Machine-learning estimates.

Lu2Mo3O12 (space group C2/c), Lu vacancy, in the growth that favours it most by ML-r²SCAN with HSE06 band edges (remark: further charges may be stable) → midgap formation energy 4.5 eV
Ca2V2O7 (space group C2/m, No. 12), vanadium-site Al by ML-HSE06 hybrid DFT (remark: further charges may be stable) → (+/0) thermodynamic transition level above the valence band edge 1.5 eV